Provenance: each value below was estimated by a machine-learned model emulating the named method, and none was calculated or measured. Some random noise has been added.

Surrogate HSE06 hybrid DFT | a vacancy whose nearest neighbours include one Te in Si with interstitial Sc attached (remark: all defects neutral) | incremental interstitial binding energy | 2.92 eV
Next is a Ru–S defect pair (Ruᵢ–Sᵢ) in zinc blende SiGe (ordered alloy phase), where surrogate HSE06 hybrid DFT puts the binding energy (neutral pair from neutral constituents, positive means attraction) at about 0.8 eV.
For reference, the surrogate HSE06 hybrid DFT overall cluster binding energy (all species neutral, positive when more stable than the fully separated parts) for a vacant site bordered by two Al and one Zn in substitutional positions in diamond cubic Si (Fd-3m) is 4.16 eV.
For Zr substituting for Ge next to Ag substituting for Ge (ZrGe–AgGe) in zinc-blende Si<sub>0.5</sub>Ge<sub>0.5</sub> (F-43m, ordered alloy structure), the surrogate HSE06 hybrid DFT pair binding energy (> 0 is attractive) for neutral pair from neutral constituents is 0.7 eV.
Within the surrogate HSE06 hybrid DFT approximation, the binding energy E<sub>b</sub> (neutral pair from neutral constituents, isolated defects minus complex) for a Hf<sub>Ge</sub>-Sn<sub>Ge</sub> pair in diamond-cubic Ge (Fd-3m) takes the value 0.27 eV.
Question: For an interstitial O atom bound to a complex of one vacancy and two Si on adjoining lattice sites in Ge (remark: all defects neutral), what is the binding energy of the added interstitial in surrogate HSE06 hybrid DFT? Answer: 3.0 eV.
If you need the total binding energy (neutral cluster relative to all its separate neutral parts, positive if bound) for a dopant-vacancy complex of composition SnNV in diamond cubic Si, surrogate HSE06 hybrid DFT gives about 3.64 eV.
The surrogate HSE06 hybrid DFT functional places the total association energy (energy released when the vacancy and all dopants come together, all species neutral) for a monovacancy with three Be and one S substituted in its first shell in α-germanium at 4.6 eV.
In the surrogate HSE06 hybrid DFT description of the Al-S pair (Al_i–S_i) in zinc blende Si0.5Ge0.5 (ordered alloy structure), the binding energy (isolated defects minus complex) for neutral defects is 1.6 eV.
